Values estimated by a neural network for real and hypothetical materials (not calculations):

ML-r2SCAN with HSE06 band edges run on monoclinic BePtSe3 [Pm, monoclinic], Be monovacancy (remark: further charges may be stable) finished: (0/-1) thermodynamic transition level above the valence band edge = 0.3 eV
ML-r2SCAN+rVV10 run on NiSnAsSb2Se [Pca21] finished: shear modulus G = 41 GPa
ML-HSE06 + spin-orbit coupling run on junction between AlSb0.875As0.125 and AlSb0.125As0.875, (110) orientation, at the in-plane lattice constant of GaSb (remark: this method failed a lab check) finished: hole barrier from the first layer into the second layer = 0.3 eV
an ML model of the study of a defect (r2SCAN+rVV10, against HSE06's band edges) run on MgZn2Te3 [Cc], interstitial H (remark: further charges may be stable) finished: defect formation energy at mid-gap under the most favorable growth conditions = 1.9 eV